ML-r²SCAN+rVV10 predicts that the (010) surface of KWBr6 in Cm has an ionization potential of 6.28 eV.
ML-HSE gives Si₃B₃O₉N in No. 2 a predicted band gap of 7.31 eV.
ML-r²SCAN gives Al₂Pt₃Ba₂Li in No. 71 a shear modulus of 20.0 GPa.
ML-r²SCAN predicts that Ta3B4 on ZnO(0001) has an interface energy of -0.79 J/m².
ML-r²SCAN+rVV10 with HSE06 band edges predicts that the CoSi₂(111)/1L PdSe₂ junction (remark: this method failed a lab check) has an electron barrier of 1.02 eV.
ML-r²SCAN, quasi-harmonic to first order predicts that Dy₃Sm₃S₈ in No. 191 has a mean linear thermal expansion at 300 K by r2SCAN of 11.3 10⁻⁶/K.
ML-r²SCAN+rVV10 with HSE06 band edges gives Pbca ZnAs(010)/Ia-3 Lu₂O₃(110) a valence offset (film less substrate) of 2.95 eV.
ML-r²SCAN gives ZnCuSb₂ in No. 164 a plasma frequency of 7.32 eV.